# Surrogate-model predictions (not simulated directly)

[ML-r2SCAN meta-GGA] Zr₂C in No. 99: mean linear CTE at room temperature = 5 ×10⁻⁶ K⁻¹
[ML-r2SCAN+rVV10] LiRhSe₂ in No. 164: mean linear CTE at room temperature = 17 ×10⁻⁶ K⁻¹
[ML-r2SCAN meta-GGA] MgRbBi in No. 216: mean linear CTE at room temperature = 22 ×10⁻⁶ K⁻¹
[ML-r2SCAN, quasi-harmonic to first order] elpasolite Rb₂KFeF₆: mean linear thermal expansion coefficient at room temperature from r2SCAN = 28 ×10⁻⁶ K⁻¹
[ML-r2SCAN+rVV10, quasi-harmonic to first order] ScBi2 in Pnnm: mean linear thermal expansion coefficient at room temperature from r2SCAN = 14 ×10⁻⁶ K⁻¹
[ML-r2SCAN meta-GGA] TiZnNi₃Ag in No. 216: mean linear CTE at room temperature = 13 ×10⁻⁶ K⁻¹
[ML-r2SCAN, quasi-harmonic to first order] ScBO₃ in No. 167: mean linear thermal expansion coefficient at room temperature from r2SCAN = 5 ×10⁻⁶ K⁻¹
[ML-r2SCAN, quasi-harmonic to first order] Ni₉Cu₂Zn in No. 123: mean linear thermal expansion coefficient at room temperature from r2SCAN = 12 ×10⁻⁶ K⁻¹
[ML-r2SCAN meta-GGA] CaMnGe in P4/nmm: mean linear CTE at room temperature = 14 ×10⁻⁶ K⁻¹
[ML-r2SCAN meta-GGA] AgAlO2 in I-42d: mean linear CTE at room temperature = 6 ×10⁻⁶ K⁻¹
[ML-r2SCAN, quasi-harmonic to first order] BeS in No. 198: mean linear thermal expansion coefficient at room temperature from r2SCAN = 7 ×10⁻⁶ K⁻¹
[ML-r2SCAN, quasi-harmonic to first order] PtB2 in P63/mmc: mean linear thermal expansion coefficient at room temperature from r2SCAN = 7 ×10⁻⁶ K⁻¹
[ML-r2SCAN meta-GGA] PdBi₂ in No. 58: mean linear CTE at room temperature = 13 ×10⁻⁶ K⁻¹
[ML-r2SCAN, quasi-harmonic to first order] VWAs₄ in No. 225: mean linear thermal expansion coefficient at room temperature from r2SCAN = 9 ×10⁻⁶ K⁻¹
[ML-r2SCAN+rVV10, quasi-harmonic to first order] RbTl2Na9Bi4 in P4/mmm: mean linear thermal expansion coefficient at room temperature from r2SCAN = 36 ×10⁻⁶ K⁻¹
[ML-r2SCAN, quasi-harmonic to first order] Y₃ScO₆ in No. 36: mean linear thermal expansion coefficient at room temperature from r2SCAN = 9 ×10⁻⁶ K⁻¹
[ML-r2SCAN, quasi-harmonic to first order] ZnAlAsS in No. 24: mean linear thermal expansion coefficient at room temperature from r2SCAN = 7 ×10⁻⁶ K⁻¹
[ML-r2SCAN, quasi-harmonic to first order] YHf2N3 in I41md: mean linear thermal expansion coefficient at room temperature from r2SCAN = 6 ×10⁻⁶ K⁻¹
[ML-r2SCAN meta-GGA] Ga₇AlAs₈ in No. 216: mean linear CTE at room temperature = 6 ×10⁻⁶ K⁻¹
[ML-r2SCAN, quasi-harmonic to first order] CeLaPaO₆ in No. 44: mean linear thermal expansion coefficient at room temperature from r2SCAN = 10 ×10⁻⁶ K⁻¹
[ML-r2SCAN, quasi-harmonic to first order] Zr32N43 in Cm: mean linear thermal expansion coefficient at room temperature from r2SCAN = 7 ×10⁻⁶ K⁻¹
[ML-r2SCAN, quasi-harmonic to first order] Ca₂LaTaO₆ in No. 190: mean linear thermal expansion coefficient at room temperature from r2SCAN = 11 ×10⁻⁶ K⁻¹
[ML-r2SCAN meta-GGA] Sr₁₀In₈Ni₃Sn₉ in No. 221: mean linear CTE at room temperature = 17 ×10⁻⁶ K⁻¹
[ML-r2SCAN meta-GGA] Ta₄Ge in No. 125: mean linear CTE at room temperature = 7 ×10⁻⁶ K⁻¹
[ML-r2SCAN+rVV10, quasi-harmonic to first order] AgAuTeS₃ in No. 189: mean linear thermal expansion coefficient at room temperature from r2SCAN = 12 ×10⁻⁶ K⁻¹
[ML-r2SCAN, quasi-harmonic to first order] Lu₂IrSn₂ in No. 12: mean linear thermal expansion coefficient at room temperature from r2SCAN = 11 ×10⁻⁶ K⁻¹
[ML-r2SCAN+U] LuFeO₃ in No. 62: mean linear CTE at room temperature = 8 ×10⁻⁶ K⁻¹
[ML-r2SCAN, quasi-harmonic to first order] Ti5Ag4B8 in Immm: mean linear thermal expansion coefficient at room temperature from r2SCAN = 10 ×10⁻⁶ K⁻¹
[ML-r2SCAN meta-GGA] Y₂IrO₅ in No. 15: mean linear CTE at room temperature = 6 ×10⁻⁶ K⁻¹
[ML-r2SCAN, quasi-harmonic to first order] Ti4ZnC2As in P-6m2: mean linear thermal expansion coefficient at room temperature from r2SCAN = 8 ×10⁻⁶ K⁻¹
[ML-r2SCAN, quasi-harmonic to first order] La₃Nb₁₀Cu₂B₁₂N₃ in No. 186: mean linear thermal expansion coefficient at room temperature from r2SCAN = 6 ×10⁻⁶ K⁻¹
[ML-r2SCAN, quasi-harmonic to first order] ZrCO4 in P2/c: mean linear thermal expansion coefficient at room temperature from r2SCAN = 6 ×10⁻⁶ K⁻¹